Estimates from a network trained on simulations for known or invented materials.

tetragonal Hf₅TaZn₄ [P4/mmm]; ML-DFT (r2SCAN); lowest plasmon: 16.8 eV
HfIr2Ge2 [P-3m1]; ML-DFT (r2SCAN); lowest plasmon: 19.8 eV
Mn2Zn6Ga [Fmmm]; ML-DFT (r2SCAN); lowest plasmon: 13.7 eV
hexagonal As₂GaTi₆ [P6̄2m]; ML-DFT (r2SCAN); lowest plasmon: 18.3 eV
tetragonal Au₂BaIr [P4/mmm]; ML-DFT (r2SCAN); lowest plasmon: 10.6 eV
tetragonal ordered Sr₂.₅Ca₀.₅Mg₂ [P4/mmm]; ML-DFT (r2SCAN); lowest plasmon: 8.5 eV
Sc2Pt4GaSn [Amm2]; ML-DFT (r2SCAN); lowest plasmon: 13.0 eV
tetragonal Ni₂PtZr [P4/mmm]; ML-DFT (r2SCAN); lowest plasmon: 13.8 eV
orthorhombic B₃MoTi [Cmcm]; ML-DFT (r2SCAN); lowest plasmon: 23.7 eV
tetragonal Al₂FeTa₁₂W₂Zn₃ [I4̄m2]; ML-DFT (r2SCAN); lowest plasmon: 20.8 eV
orthorhombic AlAs₂LaMg₂Pd₈Rb₂ [Cmcm]; ML-DFT (r2SCAN); lowest plasmon: 10.3 eV
CeP [Pm-3m]; ML-DFT (r2SCAN); lowest plasmon: 14.6 eV
monoclinic Ti₃V₂₇W₇ [P2/c]; ML-DFT (r2SCAN); lowest plasmon: 11.1 eV
Y3RhPtIn3Ge [P-6]; ML-DFT (r2SCAN); lowest plasmon: 13.5 eV
monoclinic Ba₂Si₃Sr₂ [C2/m]; ML-DFT (r2SCAN); lowest plasmon: 10.4 eV
trigonal Al₂Ni₉Rh [P3̄m1]; ML-DFT (r2SCAN); lowest plasmon: 14.8 eV